the orthorhombic SiSe2(110)/orthorhombic Ru2Si(001) interface was studied in ML-r²SCAN+rVV10 (remark: this method failed a lab check), where its work of separation (WoS) equals 0.87 J m⁻².
arsenic-tellurium-selenium glass (25 at.% As, 50 at.% Te and 25 at.% Se) was studied in ML-r²SCAN with HSE06's shift (remark: a learned potential made the glass; this method failed a lab check), where its estimated Tauc bandgap Eg equals 0.80 eV.
GdZn(CN)6·4H2O (Cmcm) was studied in ML-r²SCAN+rVV10, where its effective hole mass equals 6.5 m_0.
amorphous Nb51Al41Ti8 oxide was studied in ML-r²SCAN+rVV10 (remark: a learned potential made the glass), where its formation energy equals -3.01 eV/atom.
Rb_Ca in CaSiN2 (Pbca) was studied in ML-HSE06 (remark: further charges may be stable), where its (0/-) level relative to the valence band maximum equals 0.52 eV.
Within ML-r2SCAN, Sr7Ga2Si2B6O23 (P4mm) is found to have a static εr of 10.6.
Al3Sc(111) on Ga-ended Ti2GaC(0001) (211 MAX structure) was studied in ML-r²SCAN+rVV10 (remark: this method failed a lab check), where its interfacial cleavage energy equals 2.39 J m⁻².
Within ML-r²SCAN+rVV10, TiHfOx glass (Ti:Hf = 68:32) (remark: a learned potential made the glass) is found to have a formation energy of -3.44 eV/atom.
Within ML-r2SCAN, Al2AsSe (Pmmn) is found to have a modulus of rigidity (G) of 33.1 GPa.
Within ML-r2SCAN, a (0001) slab of Dy-Cu-Pb compound DyCuPb (P63mc) is found to have a work function of 2.71 eV.
Pnma YFeO3(100) on I-42d CuBSe2(101) was studied in ML-r²SCAN+rVV10 with HSE06 band edges, where its Ev(YFeO3) - Ev(CuBSe2) equals -2.29 eV.
the bcc V(100)/Td-WTe2(001) interface was studied in ML-r²SCAN+rVV10 (remark: this method failed a lab check), where its work of separation (WoS) equals 1.70 J m⁻².